Provenance: each value below was estimated by a machine-learned model emulating the named method, and none was calculated or measured. Some random noise has been added.

According to surrogate HSE06, the sequential binding energy (energy with which the preformed neutral cluster holds one further neutral interstitial) for the H interstitial held at the dopant-decorated vacancy TeV in germanium equals 2.15 eV.
Question: For the Re_Ge substitutional defect as a nearest neighbour of Be substituting for Ge in SiGe, ordered as zinc blende (the real alloy is random) (remark: all defects neutral), what is the binding energy in surrogate HSE06? Answer: -0.1 eV.
Checked the surrogate HSE06 binding energy for substitutional N on the Ge site and the Al-on-Si substitution on neighbouring sites in SiGe (remark: all defects neutral) and got 1.73 eV.
The surrogate HSE06 value of the pair binding energy for Ta substituting for Ge and Li at an interstitial site side by side in SiGe (F-43m) (remark: all defects neutral) is 0.73 eV.
Checked the surrogate HSE06 neutral complex binding energy for one Sr atom in place of a host Ge atom and a single Cd atom replacing Si in adjacent positions in the SiGe lattice and got about 1.7 eV.
